Estimates from a network trained on simulations:

A neutral oxygen vacancy defect in orthorhombic Ca8Ti2Sn3O18 in Pbam (O-rich) was studied in ML-DFT (r2SCAN), where its E_form equals 4.50 eV.
A neutral O vacancy in MgSO4 in C2/m (O-rich) was studied in ML-DFT (r2SCAN), where its E_form equals 2.91 eV.
Within ML-r2SCAN+U, a neutral calcium vacancy defect in triclinic Ca2Fe3O8 in P-1 (Ca-rich) is found to have an E_form of 9.59 eV.
Within ML-DFT (r2SCAN), a neutral copper vacancy defect in orthorhombic BaCu2O2 in Pnma (Cu-rich) is found to have an E_form of 0.42 eV.
Within ML-DFT (r2SCAN), a neutral Ag vacancy in Ag3Au in Pmmn (Ag-rich) is found to have an E_form of 0.69 eV.
Within ML-DFT (r2SCAN), a neutral selenium vacancy defect in orthorhombic Ga2VSe4(AsSe4) in Amm2 (Se-rich) is found to have an E_form of 0.70 eV.
Within ML-DFT (r2SCAN), a neutral tungsten vacancy defect in trigonal CaSnWO6 in P-31c (W-rich) is found to have an E_form of 14.85 eV.
A neutral tellurium vacancy defect in rhombohedral Y3HfZr16Te20 in R3m (Te-rich) was studied in ML-DFT (r2SCAN), where its E_form equals 3.54 eV.
A neutral indium vacancy defect in hexagonal Y3RhIn5 in P-62m (In-rich) was studied in ML-DFT (r2SCAN), where its E_form equals 1.81 eV.
A neutral gold vacancy defect in monoclinic Ta2Ge3Au6O20 in Pm (Au-rich) was studied in ML-DFT (r2SCAN), where its E_form equals 3.87 eV.
Within ML-DFT (r2SCAN), a neutral Sc vacancy in ScFe4P2 in P42/mnm (Sc-rich) is found to have an E_form of 3.83 eV.
Within ML-DFT (r2SCAN), a neutral oxygen vacancy defect in tetragonal GaNbWO6 in P4/nmm (O-rich) is found to have an E_form of 5.01 eV.
A neutral indium vacancy defect in orthorhombic InSbS3 in Pnma (In-rich) was studied in ML-r2SCAN+rVV10, where its E_form equals 4.22 eV.
A neutral sulfur vacancy defect in monoclinic Sr3Ti3Cu8B2S16 in C2 (S-rich) was studied in ML-r2SCAN+rVV10, where its E_form equals 3.21 eV.
A neutral beryllium vacancy defect in tetragonal FeBeSi in I4mm (Be-rich) was studied in ML-DFT (r2SCAN), where its E_form equals 1.07 eV.
Within ML-r2SCAN+rVV10, a neutral oxygen vacancy defect in monoclinic Li3CdO4 in P2/c (O-rich) is found to have an E_form of 0.02 eV.